# A fitted model's guesses

When As2PtTe3Y2 in P6_3/mmc is calculated with ML-PBEsol + spin-orbit coupling, the electrical resistivity at 300 K is 62 μΩ cm.
When the W impurity in Al at T = 550 K is calculated with ML-DFT (r2SCAN), the ΔG_seg (bulk → GB) is -0.4 eV.
When melt-quenched amorphous 39.9La2O3·60.1TeO2 is calculated with ML-r²SCAN with HSE06's shift (remark: a learned potential made the glass; this method failed a lab check), the estimated band gap energy by the Tauc method is 3.8 eV.
When Pb(111)/BaO-terminated BaSnO3(001) is calculated with ML-r²SCAN+rVV10 with HSE06 band edges, the barrier height Φ_Bn is -0.1 eV.
When Rb2SnSrTe4 in I-42m is calculated with ML-r²SCAN+rVV10, the compression modulus is 19 GPa.
When Zn(0001)/MgO(001) is calculated with ML-r²SCAN+rVV10 with HSE06 band edges, the barrier height Φ_Bn is 3.6 eV.
We ran ML-r²SCAN with hybrid band edges on amorphous La2O3/GaN (remark: a learned potential made the glass; this method failed a lab check) and found that its electron barrier height is 1.7 eV.
When melt-quenched amorphous Si0.94Mg0.06O1.387N0.369 is calculated with ML-DFT (r2SCAN) (remark: a learned potential made the glass), the formation energy per atom (ΔE_f) is -2.4 eV/atom.
We ran ML-r²SCAN+rVV10 with HSE06 band edges on Si at the P position (Si_P) in Al7Cd7Li2P7Se8 in R3m (remark: further charges may be stable) and found that its acceptor ionization energy (−/0) is 0.6 eV.
We ran ML-r²SCAN+rVV10 on Ac6MnTe2 in P-62m and found that its shear elastic modulus is 20 GPa.
When the hexagonal Dy(0001)/tetragonal ZnF2(101) interface is calculated with ML-r²SCAN+rVV10 with HSE06 band edges (remark: this method failed a lab check; 4f levels left out), the barrier height Φ_Bn is 0.7 eV.
We ran ML-HSE06+D3 on CdNi4O5 in Cmc2_1 and found that its enthalpy of formation is -1.1 eV/atom.
We ran ML-r²SCAN+rVV10 on melt-quenched amorphous (Y2O3)0.83(Al2O3)0.09(La2O3)0.08 (remark: a learned potential made the glass) and found that its formation energy per atom (E_form) is -3.8 eV/atom.
We ran ML-r²SCAN+rVV10 on FrTlTcBr6 in P312 and found that its enthalpy of formation is -0.9 eV/atom.
We ran ML-r²SCAN+rVV10 on Fm-3m PbS(100) on Cmcm Zr3AlN(021), fit 4 (remark: this method failed a lab check) and found that its work of separation W_sep is 2.4 J m⁻².
We ran ML-DFT (r2SCAN) on HfTa2Pd9 in I4/mmm and found that its compression modulus is 212 GPa.